Surrogate-model predictions

baddeleyite-type HfO2, P–Zr complex (P_Hf–Zr_Hf) | surrogate HSE06 (remark: shallow levels aren't counted) | transition level ε(+/-) measured from the VBM: 4.04 eV
zinc-blende GaP in F-43m, interstitial Cl next to interstitial Ga | estimated HSE06 (remark: shallow levels aren't counted) | transition level ε(2+/+) measured from the VBM: 0.93 eV
monoclinic ZrO2 in P2_1/c, Ca–O complex (Ca_Zr–O_Zr) | surrogate HSE06 | complex binding energy (energy released on pairing) for Ca_Zr^{2-} + O_Zr^{4-} → (Ca_Zr-O_Zr)^{6-}: -0.72 eV
monoclinic InGaZnO4 in P2/m, Hf–Zn complex (Hf_Zn–Zn_i), long-range-ordered alloy | surrogate HSE06 | complex binding energy (energy released on pairing) for EF = Ev + Eg/2: -1.21 eV
β-Si3N4, Re–Sr complex (Re_Si–Sr_Si) | estimated HSE06 (remark: shallow levels aren't counted) | transition level ε(0/-) measured from the VBM: 2.12 eV
zircon (ZrSiO4), Be–N complex (Be_Zr–N_O) | ML-HSE06 (remark: shallow levels aren't counted) | transition level ε(2+/+) measured from the VBM: 1.82 eV
monoclinic ordered Hf0.5Zr0.5O2 in Pc, Si–O complex (Si_Hf–O_i), long-range-ordered alloy | ML-estimated HSE06 (remark: shallow levels aren't counted) | transition level ε(0/2-) measured down from the CBM: 3.26 eV
zinc blende InP, B–W complex (B_In–W_In) | ML-HSE06 | complex binding energy (energy released on pairing) for neutral defects: 0.05 eV
cubic BN in F-43m, Ga–C complex (Ga_B–C_i) | ML-HSE06 | complex binding energy (energy released on pairing) for neutral defects: 0.51 eV
α-quartz SiO2 in P3_221, Cu–F complex (Cu_Si–F_O) | ML-predicted HSE06 | complex binding energy (energy released on pairing) for Cu_Si^{3-} + F_O^{+} → (Cu_Si-F_O)^{2-}: 4.89 eV
diamond (C), vacancy–Cu complex (V_C–Cu_i) | ML-estimated HSE06 (remark: shallow levels aren't counted) | transition level ε(+/0) measured from the VBM: 0.71 eV
SnO2 in P42/mnm, Br migration by the interstitial mechanism, rutile, charge +3 | surrogate HSE06 | migration barrier: 1.23 eV
bixbyite Y2O3, Be–N complex (Be_Y–N_i) | ML-estimated HSE06 (remark: shallow levels aren't counted) | transition level ε(2-/3-) measured from the VBM: 4.47 eV
TiO2 in I41/amd, Pt migration by the interstitial mechanism, anatase, charge +4 | ML-estimated r2SCAN | migration barrier: 1.84 eV
HfSiO4 in I41/amd, B on Si's site next to In on Hf's site | estimated HSE06 | complex binding energy (energy released on pairing) for B_Si^{+} + In_Hf^{-} → (B_Si-In_Hf)^{0}: 1.01 eV
zinc blende ZnTe in F-43m, interstitial Hf diffusion, q=+1 | estimated HSE06 | migration barrier: 1.69 eV